# Learned estimates of DFT results for known or invented materials (not simulated directly)

The Si(P) defect in orthorhombic Sr2CaP2 in Ibam, No. 72 (in the growth that favours it most) was studied in ML-r²SCAN+rVV10 with HSE06 band edges (remark: further charges may be stable), where its energy of defect formation with the Fermi level at the gap centre equals 1.15 eV.
Within ML-r²SCAN with HSE06 band edges, the N(O) defect in monoclinic LaV3O9 in P2_1/m, No. 11 (in the growth that favours it most) (remark: further charges may be stable) is found to have an energy of defect formation with the Fermi level at the gap centre of 4.20 eV.
The Mg(Al) defect in monoclinic ordered Ga0.25Al0.75N in Cm, No. 8 (in the growth that favours it most) was studied in ML-r²SCAN with HSE06 band edges (remark: further charges may be stable), where its energy of defect formation with the Fermi level at the gap centre equals 0.55 eV.
Zn on Ga's site in SrGaAlS4 in P4/nbm (in the growth that favours it most) was studied in ML-r²SCAN with HSE06 band edges (remark: further charges may be stable), where its energy of defect formation with the Fermi level at the gap centre equals 0.20 eV.
The C(O) defect in orthorhombic Ca2Al2O5 (dicalcium aluminate) in Fmmm, No. 69 (in the growth that favours it most) was studied in ML-r²SCAN with HSE06 band edges (remark: further charges may be stable), where its energy of defect formation with the Fermi level at the gap centre equals 3.66 eV.
Within ML-r²SCAN+rVV10 with HSE06 band edges, the Sn(Te) defect in cubic Cu3VTe4 (copper vanadium telluride) in P-43m, No. 215 (in the growth that favours it most) (remark: further charges may be stable) is found to have an energy of defect formation with the Fermi level at the gap centre of 1.94 eV.
The v(V) defect in sulvanite-type copper vanadium selenide (in the growth that favours it most) was studied in ML-r²SCAN+rVV10 with HSE06 band edges (remark: further charges may be stable), where its energy of defect formation with the Fermi level at the gap centre equals 1.62 eV.
The Br(S) defect in orthorhombic Ag3SbS4 in Pmn2_1, No. 31 (in the growth that favours it most) was studied in ML-r²SCAN with HSE06 band edges (remark: further charges may be stable), where its energy of defect formation with the Fermi level at the gap centre equals 0.88 eV.
Within ML-r²SCAN with HSE06 band edges, Al on Hf's site in La2Hf2O7 in Fd-3m (in the growth that favours it most) (remark: further charges may be stable) is found to have an energy of defect formation with the Fermi level at the gap centre of 0.52 eV.
The Cl(S) defect in monoclinic FeAsS (iron sulfarsenide) in P2_1/c, No. 14 (in the growth that favours it most) was studied in ML-r²SCAN with HSE06 band edges (remark: further charges may be stable), where its energy of defect formation with the Fermi level at the gap centre equals 1.75 eV.
Within an ML model of the study of a defect (r²SCAN+rVV10, against HSE06's band edges), Sn on Te's site in Sn4TeSe3 in Pmn21 (remark: further charges may be stable) is found to have a mid-gap defect formation energy in the most favourable chemical-potential limit of 1.18 eV.
Within ML-r²SCAN+rVV10 with HSE06 band edges, Li on Hg's site in SrHg2S3 in Cmc21 (in the growth that favours it most) (remark: further charges may be stable) is found to have an energy of defect formation with the Fermi level at the gap centre of 0.29 eV.
The N(As) defect in orthorhombic K2NaAlAs2 in Ibam, No. 72 was studied in an ML model of the study of a defect (r²SCAN, against HSE06's band edges) (remark: further charges may be stable), where its mid-gap defect formation energy in the most favourable chemical-potential limit equals 1.53 eV.
Within ML-r²SCAN with HSE06 band edges, the V(O) defect in rhombohedral Zn3GaB6PO12 in R3m, No. 160 (in the growth that favours it most) (remark: further charges may be stable) is found to have an energy of defect formation with the Fermi level at the gap centre of 2.30 eV.
Within ML-r²SCAN with HSE06 band edges, Sr on Y's site in Y2ZnGeO6 in Ibca (in the growth that favours it most) (remark: further charges may be stable) is found to have an energy of defect formation with the Fermi level at the gap centre of 0.66 eV.
Within ML-r²SCAN+rVV10 with HSE06 band edges, Se on W's site in WSeS in P-3m1 (in the growth that favours it most) (remark: further charges may be stable) is found to have an energy of defect formation with the Fermi level at the gap centre of 3.75 eV.
Within ML-r²SCAN with HSE06 band edges, the Cl(i) defect in cubic Ge (germanium) in Fd-3m, No. 227 (in the growth that favours it most) (remark: further charges may be stable) is found to have an energy of defect formation with the Fermi level at the gap centre of 2.77 eV.
Within ML-r²SCAN with HSE06 band edges, N on O's site in In2Si2O7 in C2/m (in the growth that favours it most) (remark: further charges may be stable) is found to have an energy of defect formation with the Fermi level at the gap centre of 2.60 eV.
Within an ML model of the study of a defect (r²SCAN, against HSE06's band edges), the O(S) defect in hexagonal PtS2 (platinum(IV) sulfide) in P6_3mc, No. 186 (remark: further charges may be stable) is found to have a mid-gap defect formation energy in the most favourable chemical-potential limit of 0.94 eV.
The F(Te) defect in monoclinic Cu2CdSnTeSe3 in Cm, No. 8 (in the growth that favours it most) was studied in ML-r²SCAN+rVV10 with HSE06 band edges (remark: further charges may be stable), where its energy of defect formation with the Fermi level at the gap centre equals 1.22 eV.
The H(i) defect in monoclinic SiSeS in P2_1/c, No. 14 was studied in an ML model of the study of a defect (r²SCAN+rVV10, against HSE06's band edges) (remark: further charges may be stable), where its mid-gap defect formation energy in the most favourable chemical-potential limit equals 1.84 eV.
Within an ML model of the study of a defect (r²SCAN, against HSE06's band edges), the Ag(i) defect in cubic Bi3Ga5O12 in Ia-3d, No. 230 (remark: further charges may be stable) is found to have a mid-gap defect formation energy in the most favourable chemical-potential limit of 4.54 eV.
The Se(S) defect in tetragonal PdS (palladium(II) sulfide) in P4_2/m, No. 84 (in the growth that favours it most) was studied in ML-r²SCAN with HSE06 band edges (remark: further charges may be stable), where its energy of defect formation with the Fermi level at the gap centre equals 0.11 eV.
K on Ba's site in Ba3SnO5 in P4/ncc was studied in an ML model of the study of a defect (r²SCAN, against HSE06's band edges, with one trapped carrier's self-interaction removed) (remark: further charges may be stable), where its mid-gap defect formation energy in the most favourable chemical-potential limit equals -0.27 eV.